# Estimates from a network trained on simulations for possibly hypothetical materials (not calculations)

formula	symmetry	system	method	remark	result
H12CINClO20	P-1, no. 2	-	ML-r²SCAN+rVV10	-	electron effective mass 3.0 m_e
CaNb2O6(100)/Ba3SiO5(001) interface	-	-	ML-r²SCAN+rVV10 with HSE06 band edges	-	valence offset (film less substrate) -2.23 eV
CdSiAs2	I-42d, no. 122	arsenic on the cadmium site (As_Cd)	ML-DD-RSH-CAM	further charges may be stable	transition level above valence band (+1/0) 0.97 eV
VLi4N3	Ibca, no. 73	lithium vacancy defect (Va_Li)	ML-r²SCAN with HSE06 band edges	further charges may be stable	transition level above valence band (0/-1) 0.52 eV
(10-13)-oriented Sc3SbN2 surface	P63/mmc, no. 194	-	ML-r2SCAN	-	surface energy 1.26 J/m2
amorphous Zn68Hf25Sn7 oxide	-	-	ML-r²SCAN+rVV10	a learned potential made the glass	density 6.92 g/cm³
PbBr2(001)/Te2O5(100) interface	-	-	ML-r²SCAN+rVV10 with HSE06 band edges	-	valence offset (film less substrate) 1.64 eV
lithium in silver at 550 K	-	-	ML-r2SCAN	-	free energy of segregation to grain boundaries -0.09 eV